crystal	space group	system	method	remark	result
La5AgGa2	I4/mcm	-	ML-r²SCAN	-	bulk elastic modulus 41.8 GPa
Ba₄AgZr₃O₁₂	Im3̄m	-	ML-r²SCAN	-	unscreened plasma frequency 1.84 eV
V₂WO₈	Cm	-	ML-HSE06	-	electronic part of the relative permittivity (εel) 5.00
Pd(001)–RuO₂(101) interface	-	-	ML-r2SCAN+rVV10	this method failed a lab check	work of interfacial separation per unit area 2.20 J/m2
amorphous Ge30Ta15S55	-	-	ML-HSE06	a learned potential made the glass	estimated band gap excluding tail states 2.27 eV
Sr4CaTi2N6	Fddd	-	ML-r²SCAN	without LO-TO splitting	highest optical phonon frequency at Γ 788 cm-1
Sc (scandium)	P6₃/mmc	(101̄0) surface plane	ML-r²SCAN	-	work function Φ 3.49 eV
monolayer ZrSe2 on HfTe2	-	-	ML-r2SCAN+rVV10	-	Wad (unrelaxed) 0.24 J/m2
Fr₃(NH₃)₄F₃	I4̄3d	-	ML-r²SCAN	without LO-TO splitting	highest optical phonon frequency at Γ 3523 cm-1
fcc Al(100)/cubic CdTe(110)	-	-	ML-r2SCAN+rVV10 with HSE06 band edges	this method failed a lab check	n-type barrier height 0.19 eV
β-Ga₂O₃(001)–LaC₂ interface	-	-	ML-r2SCAN with HSE06 band edges	this method failed a lab check	n-type barrier height -0.04 eV
amorphous SiO₂/HfO₂ with a mixed-oxide dipole layer (75% Li, 25% Eu)	-	-	ML-r²SCAN	a learned potential made the glass; this method failed a lab check; the HfO2 is largely crystalline	gate threshold voltage shift -0.770 V